Approximate values from a learned model (not calculations)

With ML-r2SCAN, we obtain for Pt1 Sn3 Sr3 (space group Imm2) a bulk modulus of 41.9 GPa.

Calculations on L12 NbRh3(100) on a hexagonal AlN(11-20) substrate with ML-r2SCAN+rVV10 (remark: this method failed a lab check) yield a work of separation of 3.28 J/m².

Calculations on Se-doped Cu at 650 K with ML-r2SCAN yield a free energy of segregation to grain boundaries of -0.81 eV.

Calculations on a-Ba-La-Zn-O (cation ratio Ba:La:Zn = 42:35:23) with ML-r2SCAN with HSE06's shift (remark: a learned potential made the glass; this method failed a lab check) yield an estimated Tauc gap of 4.01 eV.

Calculations on F-43m InAs(110) on Fd-3m MgAl2O4(100), fit 2 with ML-r2SCAN+rVV10 with HSE06 band edges yield a valence offset (film less substrate) of 3.63 eV.

Calculations on the (001) surface of AgAlSe2 (space group P-4m2) with ML-r2SCAN+rVV10 yield a surface energy of 0.46 J/m2.

Calculations on Zr on Sc's site in Sc2TeSe2 (space group Immm) with ML-DD-RSH-CAM (remark: further charges may be stable) yield a transition level above valence band (0/-1) of 1.62 eV.

With ML-r2SCAN, we obtain for the (2 1 0) face of As3 Ba3 Nb1 O1 (space group Pnma) an ionization potential of 3.61 eV.